| Compound | Symmetry | Method | Energy change from FM to the most stable non-FM ordering [meV per magnetic atom] |
|---|---|---|---|
| monoclinic Ba18BiV11O48 | Cm, No. 8 | ML-DFT-r2SCAN | -1 |
| monoclinic Ca12HfV4O18 | P2/m, No. 10 | ML-r2SCAN+U | -86 |